Surrogate-model predictions for materials that may not exist (not first-principles results):

We ran ML-GW (G0W0 from HSE06) on AgCuHgScO4 in P3m1 and found that its estimated band gap is 1.98 eV. We ran ML-HSEsol on Y16Ge7SbSe32 in P-43m and found that its estimated band gap is 0.00 eV.